Please note that all values here are machine-learned estimates of the indicated method's results, not actual calculations or measurements. Some random noise has been added.

Using ML-estimated r2SCAN, we find that the segregation energy (best interface site versus semiconductor bulk, negative values favour pile-up) for interstitial Cu at an interface site in the Eu/Si(100) stack (remark: an idealized interface) is -3.9 eV.
As for the Ga_Si substitutional defect at the interface that SiGe(100) forms with YRh$_{2}$ (remark: an idealized interface), the interface segregation energy with ML-estimated r2SCAN comes out at -0.7 eV.
For a single Au interstitial at the interface that SiGe(100) forms with Yb$_{3}$Si$_{5}$ (remark: an idealized interface), the best-site segregation energy expected from ML-estimated r2SCAN is -3.98 eV.
Turning to substitutional B at the HfGe (FeB type)/Si(111) interface (remark: an idealized interface), the ML-estimated r2SCAN segregation energy (dopant energy at the best interface site minus that inside the semiconductor) amounts to -0.97 eV.
Next is interstitial O placed at the a-CaO-on-Si(100) interface (remark: an idealized interface; a learned potential made the glass), where ML-estimated r2SCAN puts the bulk-to-interface transfer energy (dopant energy at the best interface site minus that in the semiconductor) at -1.1 eV.
Within the ML-estimated r2SCAN approximation, the interfacial dopant segregation energy for Zn occupying one Si site at the buried interface of VN-covered Si(110) (remark: an idealized interface) takes the value -2.04 eV.
